- B2TeO5 (space group C2/c): ML-r2SCAN meta-GGA modulus of hydrostatic compression 14 GPa